Estimated by a model fitted to DFT

Formula & Space group & System & Functional & Remark & Result \\
\hline
α-quartz GeO2 & P3121 & Si on the Ge site beside S at an O site & ML-estimated HSE06 & shallow levels aren't counted & (+2/+1) level measured from the valence band maximum 1.3 eV \\
m-HfO2 & - & Li_i defect next to interstitial Cu & ML-estimated HSE06 & shallow levels aren't counted & (+4/+3) level measured from the valence band maximum 0.46 eV \\
monoclinic ZrO2 & P21/c & 1NN complex of Fe occupying one Zr site with one Si atom in place of a host Zr atom & estimated HSE06 & shallow levels aren't counted & transition level above valence band (+1/0) 0.95 eV \\
HfZrO4 & Pc & Y at a site normally held by Hf as a nearest neighbour of Li at a site normally held by Zr, an ordered alloy & surrogate HSE06 & shallow levels aren't counted & transition level above valence band (-1/-2) 1.46 eV \\